1. Bi2Se2S (R3m), N on Se's site, in the growth that favours it most: ML-r2SCAN+rVV10 with HSE06 band edges (remark: further charges may be stable) formation energy ΔE_f with the Fermi level at the center of the bandgap 3.05 eV
2. LuTaO4 (P2/c), Sr on Lu's site, in the growth that favours it most: ML-r2SCAN with HSE06 band edges (remark: further charges may be stable) formation energy ΔE_f with the Fermi level at the center of the bandgap 0.49 eV
3. Ag2Al2TeS3 (C2), H_i defect: an ML model of the study of a defect (r2SCAN, against HSE06's band edges) (remark: further charges may be stable) energy of formation of the defect with the Fermi energy at the gap centre, in the growth limit that favours it 1.57 eV
4. BN (P63/mmc), O_N defect, at the defect's most favorable μ limit: ML-r2SCAN+rVV10 with HSE06 band edges (remark: further charges may be stable) formation energy ΔE_f with the Fermi level at the center of the bandgap 0.96 eV
5. GdY3O6 (C2), N_O defect, at the defect's most favorable μ limit: ML-r2SCAN with HSE06 band edges (remark: further charges may be stable) formation energy ΔE_f with the Fermi level at the center of the bandgap 1.71 eV
6. Sr3AlSb3 (Cmce), V_Al defect, at the defect's most favorable μ limit: ML-r2SCAN+rVV10 with HSE06 band edges (remark: further charges may be stable) formation energy ΔE_f with the Fermi level at the center of the bandgap 1.47 eV
7. Cs2Te3 (Cmc21), S_Te defect, at the defect's most favorable μ limit: ML-r2SCAN+rVV10 with HSE06 band edges (remark: further charges may be stable) formation energy ΔE_f with the Fermi level at the center of the bandgap -0.01 eV
8. BeCdGe2Sb4 (I-4), Al_Ge defect, at the defect's most favorable μ limit: ML-r2SCAN with HSE06 band edges (remark: further charges may be stable) formation energy ΔE_f with the Fermi level at the center of the bandgap -0.07 eV
9. ScInN2 (Pmc21), N vacancy, in the growth that favours it most: ML-r2SCAN with HSE06 band edges (remark: further charges may be stable) formation energy ΔE_f with the Fermi level at the center of the bandgap 0.97 eV
10. Sr3SnO (Pnma), Li on Sr's site, in the growth that favours it most: ML-r2SCAN+rVV10 with HSE06 band edges (remark: further charges may be stable) formation energy ΔE_f with the Fermi level at the center of the bandgap 0.42 eV
11. Na3AgO2 (Ibam), Ag vacancy, in the growth that favours it most: ML-r2SCAN with HSE06 band edges (remark: further charges may be stable) formation energy ΔE_f with the Fermi level at the center of the bandgap 0.55 eV
12. CuZn2AlS4 (I-42m), Co_Zn defect, at the defect's most favorable μ limit: ML-r2SCAN with HSE06 band edges (remark: further charges may be stable) formation energy ΔE_f with the Fermi level at the center of the bandgap -0.06 eV
13. Bi2Si2O7 (C2/m), interstitial Co: an ML model of the study of a defect (r2SCAN, against HSE06's band edges) (remark: further charges may be stable) energy of formation of the defect with the Fermi energy at the gap centre, in the growth limit that favours it 1.27 eV
14. Cu2HfSe3 (C2/m), N_Se defect, at the defect's most favorable μ limit: ML-r2SCAN with HSE06 band edges (remark: further charges may be stable) formation energy ΔE_f with the Fermi level at the center of the bandgap 1.41 eV
15. Al2S3 (I-42d), S_i defect, at the defect's most favorable μ limit: ML-r2SCAN with HSE06 band edges (remark: further charges may be stable) formation energy ΔE_f with the Fermi level at the center of the bandgap 1.46 eV
16. Ag2HgGeS4 (Pc), Li_Hg defect, at the defect's most favorable μ limit: ML-r2SCAN+rVV10 with HSE06 band edges (remark: further charges may be stable) formation energy ΔE_f with the Fermi level at the center of the bandgap 0.15 eV
17. Cd4BeSe5 (I-4), Se_Cd defect, at the defect's most favorable μ limit: ML-r2SCAN with HSE06 band edges (remark: further charges may be stable) formation energy ΔE_f with the Fermi level at the center of the bandgap 1.45 eV
18. NaCa2Si3O8(OH) (P-1), F on O's site, in the growth that favours it most: ML-r2SCAN with HSE06 band edges (remark: further charges may be stable) formation energy ΔE_f with the Fermi level at the center of the bandgap 1.49 eV
19. Rb3BaYZrSb4 (P1), Ba vacancy, in the growth that favours it most: ML-r2SCAN with HSE06 band edges (remark: further charges may be stable) formation energy ΔE_f with the Fermi level at the center of the bandgap 1.74 eV
20. BaFe2O3 (I41/amd), Ba_Fe defect, at the defect's most favorable μ limit: ML-r2SCAN with HSE06 band edges (remark: further charges may be stable) formation energy ΔE_f with the Fermi level at the center of the bandgap 3.28 eV
21. Sr5TeS4 (P31c), Te_Sr defect, at the defect's most favorable μ limit: ML-r2SCAN+rVV10 with HSE06 band edges (remark: further charges may be stable) formation energy ΔE_f with the Fermi level at the center of the bandgap 2.34 eV
22. MnSi3Re3Te6Se2 (R3), interstitial H: an ML model of the study of a defect (r2SCAN+rVV10, against HSE06's band edges) (remark: further charges may be stable) energy of formation of the defect with the Fermi energy at the gap centre, in the growth limit that favours it 1.39 eV
23. W2MoS6 (P-6m2), F_S defect, at the defect's most favorable μ limit: ML-r2SCAN+rVV10 with HSE06 band edges (remark: further charges may be stable) formation energy ΔE_f with the Fermi level at the center of the bandgap 1.58 eV
24. CuCrO4 (Cmcm), V_O defect, at the defect's most favorable μ limit: ML-r2SCAN with HSE06 band edges (remark: further charges may be stable) formation energy ΔE_f with the Fermi level at the center of the bandgap 1.15 eV
25. BeAs2 (C2/c), Ge_As defect, at the defect's most favorable μ limit: ML-r2SCAN with HSE06 band edges (remark: further charges may be stable) formation energy ΔE_f with the Fermi level at the center of the bandgap 0.70 eV
26. RbNaHgSnTe4 (I-4), I_Te defect, at the defect's most favorable μ limit: ML-r2SCAN+rVV10 with HSE06 band edges (remark: further charges may be stable) formation energy ΔE_f with the Fermi level at the center of the bandgap 0.80 eV
27. HgCdTe2 (P3m1), Ce_Cd defect, at the defect's most favorable μ limit: ML-r2SCAN+rVV10 with HSE06 band edges (remark: further charges may be stable) formation energy ΔE_f with the Fermi level at the center of the bandgap 1.18 eV
28. tetragonal InGaSb2 (P-4m2), substitutional Nd on the In site: an ML model of the study of a defect (r2SCAN+rVV10, against HSE06's band edges) (remark: further charges may be stable) energy of formation of the defect with the Fermi energy at the gap centre, in the growth limit that favours it 2.14 eV
29. TiGeBi4Sb2Te12 (P3m1), Ti_Ge defect, at the defect's most favorable μ limit: ML-r2SCAN with HSE06 band edges (remark: further charges may be stable) formation energy ΔE_f with the Fermi level at the center of the bandgap 0.35 eV
30. AuHg2AsS4 (I-42m), V_As defect, at the defect's most favorable μ limit: ML-r2SCAN with HSE06 band edges (remark: further charges may be stable) formation energy ΔE_f with the Fermi level at the center of the bandgap 1.14 eV
31. Rb3Ag3Bi2 (R-3m), Sr on Ag's site, in the growth that favours it most: ML-r2SCAN+rVV10 with HSE06 band edges (remark: further charges may be stable) formation energy ΔE_f with the Fermi level at the center of the bandgap 1.96 eV
32. Li2PoS3 (P21/c), V_Po defect, at the defect's most favorable μ limit: ML-r2SCAN+rVV10 with HSE06 band edges (remark: further charges may be stable) formation energy ΔE_f with the Fermi level at the center of the bandgap 1.20 eV